ML estimates for materials that may not exist (not first-principles results):

* TiSn7O16 (Immm), N on O's site, in the growth that favours it most: ML-r2SCAN with HSE06 band edges (remark: further charges may be stable) defect formation energy at mid-gap 2.77 eV
* MoOS (No. 187), S self-interstitial, Δμ at the growth limit of lowest defect ΔH_f: ML-r2SCAN+rVV10 with HSE06 band edges (remark: further charges may be stable) defect formation energy at mid-gap 4.22 eV
* HgGa4P4Se (No. 160), La at the Hg position, Δμ at the growth limit of lowest defect ΔH_f: ML-r2SCAN with HSE06 band edges (remark: further charges may be stable) defect formation energy at mid-gap 2.20 eV
* Cu2ZnSiTeSe3 (Cm), Mg on Cu's site: an ML model of the study of a defect (r2SCAN, against HSE06's band edges) (remark: further charges may be stable) defect formation energy E_f (E_F at midgap, most favorable chemical potentials) 0.99 eV
* CaHf4N6 (Cmcm), N vacancy, in the growth that favours it most: ML-r2SCAN with HSE06 band edges (remark: further charges may be stable) defect formation energy at mid-gap -0.64 eV
* ordered Mg0.25Zn0.75Se (No. 215), Al at the Mg position: an ML model of the study of a defect (r2SCAN, against HSE06's band edges, with one trapped carrier's self-interaction removed) (remark: further charges may be stable) defect formation energy E_f (E_F at midgap, most favorable chemical potentials) -0.52 eV
* GaAl3Sb4 (P-43m), Co on Ga's site: an ML model of the study of a defect (r2SCAN+rVV10, against HSE06's band edges) (remark: further charges may be stable) defect formation energy E_f (E_F at midgap, most favorable chemical potentials) 1.72 eV
* BaPt2S3 (P41212), K on Ba's site, in the growth that favours it most: ML-r2SCAN with HSE06 band edges (remark: further charges may be stable) defect formation energy at mid-gap -0.11 eV
* Mg6SeS5 (C2/m), Al on Mg's site, in the growth that favours it most: ML-r2SCAN with HSE06 band edges (remark: further charges may be stable) defect formation energy at mid-gap -0.02 eV
* columbite calcium metaniobate, Cl interstitial: an ML model of the study of a defect (r2SCAN, against HSE06's band edges) (remark: further charges may be stable) defect formation energy E_f (E_F at midgap, most favorable chemical potentials) 3.87 eV
* Cs2CaMgAs2 (No. 115), antisite Ca on the Mg sublattice, Δμ at the growth limit of lowest defect ΔH_f: ML-r2SCAN+rVV10 with HSE06 band edges (remark: further charges may be stable) defect formation energy at mid-gap 0.01 eV
* Ca4La2Re2Se2O9 (No. 12), F at the Se position: an ML model of the study of a defect (r2SCAN, against HSE06's band edges, with one trapped carrier's self-interaction removed) (remark: further charges may be stable) defect formation energy E_f (E_F at midgap, most favorable chemical potentials) 1.59 eV